{"formula": "Pb2Sn3In5Zr20C10", "sg": "C2/m", "xc": "ML-r2SCAN", "plasma frequency along the direction where it is highest [eV]": 3.7}